Machine-learning estimates, not calculations

Q: What does surrogate r2SCAN+rVV10 give for zirconium disilicide (010) on hexagonal niobium nitride (10-12)?
A: The work of separation is 4.2 J/m².

Task: estimate the surrogate r2SCAN+rVV10 result for the Co2Si-type dinickel silicide (210)/cobalt(0001) interface (remark: this method has passed no lab check, and failed one on pairs that react).
Answer: work of separation 4.4 J/m²

Q: What does surrogate r2SCAN+rVV10 give for Al(001) on Ta-ended Ta2AlC(0001) (211 MAX structure) (remark: this method has passed no lab check, and failed one on pairs that react)?
A: The work of separation is 4.3 J/m².

Task: estimate the surrogate r2SCAN+rVV10 result for tungsten carbide (10-11) on Nb2AlC(0001).
Answer: work of separation 5.5 J/m²

Q: What does surrogate r2SCAN+rVV10 give for I41/amd ThSiO4(110) on P63/m Ba4Ta2O9(10-12)?
A: The work of separation is 0.8 J/m².

Task: estimate the surrogate r2SCAN+rVV10 result for molybdenum mononitride (10-10) on magnesium germanium arsenide (100) (remark: this method failed a lab check: work of separation).
Answer: work of separation 2 J/m²

Task: estimate the surrogate r2SCAN+rVV10 result for Mo2GaC(10-12) on bismuth oxide (010) (remark: this method failed a lab check: work of separation).
Answer: work of separation 1.4 J/m²

Task: estimate the surrogate r2SCAN+rVV10 result for MgAu(100) on calcium magnesium nitride (0001) (remark: this method failed a lab check: work of separation).
Answer: work of separation 1.2 J/m²

Task: estimate the surrogate r2SCAN+rVV10 result for I4/mcm Ta5Si3(211) on Pm-3m TiRe(110).
Answer: work of separation 4.9 J/m²

Task: estimate the surrogate r2SCAN+rVV10 result for SrMg2Bi2(0001) on GST(0001).
Answer: work of separation 0.4 J/m²

Task: estimate the surrogate r2SCAN+rVV10 result for titanium carbide (100) on cubic lanthanum(111).
Answer: work of separation 2.4 J/m²

Q: What does surrogate r2SCAN+rVV10 give for Pm-3m TmTl(110) on Cmcm ScGe(001)?
A: The work of separation is 1.9 J/m².

Task: estimate the surrogate r2SCAN+rVV10 result for HoTl(100) on Nb5N6(10-10).
Answer: work of separation 4.3 J/m²

Task: estimate the surrogate r2SCAN+rVV10 result for Cmmm Ta5B6(010) on Fm-3m Rb2SnCl6(100) (remark: this method failed a lab check: work of separation).
Answer: work of separation 0.4 J/m²

Q: What does surrogate r2SCAN+rVV10 give for titanium aluminide (110) on tetracalcium trialuminate (100) (remark: this method failed a lab check: work of separation)?
A: The work of separation is 1.3 J/m².

Task: estimate the surrogate r2SCAN+rVV10 result for Hf3Te2(001) on CaGeN2(100) (remark: this method failed a lab check: work of separation).
Answer: work of separation 0.5 J/m²

Task: estimate the surrogate r2SCAN+rVV10 result for R3m MoS2(0001) on Fddd BaAu2P4(001).
Answer: work of separation 0.3 J/m²

Q: What does surrogate r2SCAN+rVV10 give for LaGa2(10-12) on Ni3Sn4(001)?
A: The work of separation is 1.9 J/m².

Task: estimate the surrogate r2SCAN+rVV10 result for P63mc ZnO(10-10) on Immm Li2PdO2(001).
Answer: work of separation 0.9 J/m²

Task: estimate the surrogate r2SCAN+rVV10 result for aluminum(110) on lanthanum rhodate (001) (remark: this method failed a lab check: work of separation).
Answer: work of separation 3.6 J/m²

Q: What does surrogate r2SCAN+rVV10 give for NbIr3(111) on niobium diboride (0001)?
A: The work of separation is 5.9 J/m².

Q: What does surrogate r2SCAN+rVV10 give for terbium(0001) on VTc(110)?
A: The work of separation is 3.6 J/m².

Task: estimate the surrogate r2SCAN+rVV10 result for Zr5Al3C(0001) on YZn(111).
Answer: work of separation 3.4 J/m²

Q: What does surrogate r2SCAN+rVV10 give for strontium chloride (111) on barium fluoride (111)?
A: The work of separation is 0.4 J/m².